Machine-learning estimates, not calculations

HfO2 [Pca21], nearest-neighbour configuration of substitutional Be on the Hf site and a vacant Hf site
functional: estimated HSE06
remark: shallow levels aren't counted
E_C − ε(-2/-4): 3.92 eV

rutile TiO2, Sc-on-Ti substitution adjacent to one Y atom in place of a host Ti atom
functional: estimated HSE06
remark: shallow levels aren't counted
depth of the 0/-2 level below the CBM: 2.79 eV

monoclinic ZrO2 [P21/c], silicon on the oxygen site next to a copper atom at an interstitial site
functional: ML-estimated HSE06
remark: shallow levels aren't counted
transition level below conduction band (-1/-3): 0.21 eV

elemental silicon, complex formed by N at a substitutional site and a vanadium interstitial defect
functional: ML-predicted HSE06
remark: shallow levels aren't counted
donor ionization energy (0/+): 0.6 eV

CuAu-I ordered InGaAs2, Cu substituting for In with a vacant In site as its nearest neighbour, an ordered alloy
functional: estimated HSE06
remark: shallow levels aren't counted
0/-1 transition level relative to the CBM (downward): 0.45 eV

wurtzite AlN, C_i-Fe_i complex
functional: estimated HSE06
remark: shallow levels aren't counted
E_C − ε(+5/+4): 5.54 eV

rutile SnO2, C_O-Sb_Sn complex
functional: estimated HSE06
remark: shallow levels aren't counted
CBM-referenced depth of ε(+7/+5): 2.33 eV

HfZrO4 [Pc], B_Hf-Y_Hf pair, an ordered alloy
functional: ML-estimated HSE06
remark: shallow levels aren't counted
-2/-4 transition level relative to the CBM (downward): 0.15 eV

InGaZnO4 [P2/m], Na at a site normally held by In with Al on the Zn sublattice as its nearest neighbour, an ordered alloy
functional: ML-estimated HSE06
remark: shallow levels aren't counted
charge transition level (0/-1) below the conduction band minimum: 2.36 eV

cuprite Cu2O, Hf on Cu's site next to In on Cu's site
functional: ML-HSE06
remark: shallow levels aren't counted
energy of the +1/0 transition below the conduction band bottom: 0.41 eV

germanium, Si-on-Ge substitution and a single Sr atom replacing Ge side by side
functional: estimated HSE06
remark: shallow levels aren't counted
-1/-2 level below the conduction band minimum: 0.19 eV

zinc-blende SiGe, nearest-neighbor pair of a Cu_i interstitial and W in place of one Ge atom, an ordered alloy
functional: ML-HSE06
remark: shallow levels aren't counted
charge transition level (+1/0) below the conduction band minimum: 0.21 eV

fluorite CaF2, Be_Ca-Li_Ca complex
functional: ML-predicted HSE06
remark: shallow levels aren't counted
distance of the +1/0 level below the conduction band: 8.15 eV

low quartz (SiO2), complex of Zr substituting for Si and interstitial Fe
functional: surrogate HSE06
remark: shallow levels aren't counted
transition level below conduction band (0/-1): 0.38 eV

zinc-blende GaP, interstitial potassium next to a sodium atom at an interstitial site
functional: ML-HSE06
remark: shallow levels aren't counted
CBM-referenced depth of ε(+2/0): 0.09 eV

4H-SiC, first-neighbour pair formed by N substituting for C and the Zn-on-Si substitution
functional: ML-predicted HSE06
remark: shallow levels aren't counted
charge transition level (0/-1) below the conduction band minimum: 2.61 eV

C [Fd-3m], complex of an extra, interstitial H atom and a K atom at an interstitial site
functional: estimated HSE06
remark: shallow levels aren't counted
CBM-referenced depth of ε(+2/+1): 4.77 eV

2H-MoS2 [P63/mmc], interstitial Be and the Fe interstitial on neighbouring sites
functional: ML-HSE06
remark: shallow levels aren't counted
transition level below conduction band (+2/+1): 0.7 eV

rutile GeO2, nearest-neighbor pair of Sn replacing a Ge atom and Mg on the Ge site
functional: estimated HSE06
remark: shallow levels aren't counted
energy of the 0/-1 transition below the conduction band bottom: 2.84 eV

wurtzite GaN, nearest-neighbor pair of an Y_Ga substitution and Re substituting for Ga
functional: estimated HSE06
remark: shallow levels aren't counted
transition level below conduction band (+2/+1): 1.59 eV

hexagonal La2O3, Y_La-Cr_i complex
functional: ML-predicted HSE06
remark: shallow levels aren't counted
+2/+1 thermodynamic level below the CBM: 2.41 eV

cubic Sc2O3 [Ia-3], nearest-neighbour pair of In occupying one Sc site and Cu occupying one Sc site
functional: ML-predicted HSE06
remark: shallow levels aren't counted
transition level below conduction band (0/-1): 4.04 eV

ZrSiO4 [I41/amd], complex of magnesium in place of one zirconium atom and the silicon vacancy
functional: ML-HSE06
remark: shallow levels aren't counted
-2/-3 level below the conduction band minimum: 3.55 eV

Si2N2O [Cmc21], Nb_Si substitution beside As substituting for N
functional: estimated HSE06
remark: shallow levels aren't counted
transition level below conduction band (0/-1): 2.41 eV